Calculated results with some random noise added

1. HfZrO4 [Pc], Si occupying one Hf site with the O interstitial as its nearest neighbour, an ordered alloy: approximate HSE06 (0/-2) level measured from the valence band maximum 2.62 eV
2. monoclinic ZrO2, Ga in place of one Zr atom next to Ti on the Zr site: approximate HSE06 (remark: the host may rearrange around Ga_Zr–Ti_Zr(+1)) location of ε(+1/0) above the valence band edge 0.5 eV
3. rock-salt MgO, mobile interstitial Ti, q = +4: approximate HSE06 (remark: In r2SCAN another form that isn't compact lies up to 0.3 eV below the one that the barrier counts from) migration energy (in all three dimensions) 2.47 eV
4. silicon, interstitial Li immediately neighbouring Zn occupying one Si site: approximate HSE06 thermodynamic charge transition level (0/-1) from the valence band 0.13 eV
5. baddeleyite-type HfO2, nearest-neighbor pair of a Si atom occupying a Hf site and substitutional Sc on the Hf sublattice: approximate HSE06 (remark: the host may rearrange around Sc_Hf–Si_Hf(+1)) ε(+1/0) referenced to the valence band edge 0.4 eV
6. diamond, Si_C-V_C complex: approximate HSE06 fixed-charge binding energy (q = 0) 4.98 eV
7. wurtzite GaN, Li substituting for Ga and Ca substituting for Ga side by side: approximate HSE06 (remark: the host may rearrange around Ca_Ga–Li_Ga(+1)) pair binding energy at total charge +1 1.4 eV
8. 4H-SiC [P63mc], S on C's site next to vanadium (V, which isn't a vacancy) on Si's site: approximate HSE06 hybrid DFT binding energy of the complex (positive = bound) for S_C (q = +1) + vanadium_Si (q = -1) ⇌ (S_C-vanadium_Si) (q = 0) 2 eV
9. zinc-blende BAs, Cr in interstitial configuration with charge 0: approximate HSE06 (remark: At the highest saddle the closed shell isn't the lowest electronic state; If the spin changes on the way, to 4 unpaired electrons, the barrier in r2SCAN could be as low as 1.86 eV; If the spin changes on the way, to 4 unpaired electrons, the barrier in HSE06 could be as low as 1.51 eV; If the spin changes on the way, to 2 unpaired electrons, the barrier in r2SCAN in the smaller cell could be as low as 2.58 eV) hopping barrier for long-range diffusion (in all three dimensions) 3.96 eV
10. zinc-blende GaAs [F-43m], substitutional O on the As site with a single Si atom replacing Ga as its nearest neighbour: approximate HSE06 binding energy in the neutral charge state 1.3 eV
11. α-quartz SiO2, S_O substitution: approximate HSE06 +1/0 level relative to the VBM 2.28 eV
12. α-quartz GeO2, Y occupying one Ge site immediately neighbouring the Al_Ge substitutional defect: approximate HSE06 (remark: Al_Ge–Y_Ge can rearrange into a lower defect; Y_Ge can rearrange into a lower defect) neutral complex dissociation energy 1.88 eV
13. wurtzite AlN, nearest-neighbour configuration of substitutional Sc on the Al site and a single N vacancy: approximate HSE06 equilibrium binding energy at the valence band's top -0.03 eV
14. fluorite CaF2, nearest-neighbor pair of a fluorine vacancy and the fluorine vacancy: approximate HSE06 charge-conserving binding energy for v_F(0) + v_F(0) → v_F–v_F(0) 0.12 eV
15. crystalline InGaZnO4, with Ga and Zn ordered in rows, W on In's site next to Zn on Ga's site: approximate HSE06 transition level above valence band (+2/+1) 2.02 eV
16. 2H-WS2 [P63/mmc], Nb substituting for W and a vacancy on the W sublattice side by side: approximate HSE06 binding energy, neutral complex from neutral partners 0.34 eV
17. alpha-Ge, interstitial F atom and N at a site normally held by Ge on neighbouring sites: approximate HSE06 binding energy (positive if they attract) (N_Ge(+1) + F_i(-1) → N_Ge–F_i(0)) 1.31 eV
18. hexagonal La2O3, Si_La-V_O complex: approximate HSE06 (remark: the host may rearrange around Si_La–v_O(-3)) fixed-charge binding energy for Si_La(-1) + v_O(-2) → Si_La–v_O(-3) 0.94 eV
19. CdTe, interstitial Al in charge state +1, zinc-blende: approximate r2SCAN rate-limiting migration barrier (in all three dimensions) 0.56 eV
20. α-Al2O3, C_Al-V_Al pair: approximate HSE06 (remark: v_Al can rearrange into a lower defect) binding energy (positive if they attract) (between neutral defects) 5.06 eV
21. YF3 [Pnma], As migration by the interstitial mechanism, orthorhombic, charge -1: approximate HSE06 migration enthalpy (in all three dimensions) 1.07 eV
22. bulk hexagonal BN, aluminum atom occupying a boron site next to a vacant nitrogen site: approximate HSE06 (remark: Al_B–v_N(-1) has rearranged away from the named sites) complex binding energy for total charge -1 3.42 eV
23. β-Ga2O3, Fe occupying one Ga site and the N-on-O substitution side by side: approximate HSE06 (remark: Fe_Ga–N_O(+2) has rearranged away from the named sites; the host may rearrange around Fe_Ga–N_O(+2)) reaction energy gain for Fe_Ga(0) + N_O(+2) → Fe_Ga–N_O(+2) -0.28 eV
24. cuprite Cu2O, vacant Cu site and a vacancy on the Cu sublattice on neighbouring sites: approximate HSE06 Fermi-level-dependent binding energy at the conduction band's bottom -0.18 eV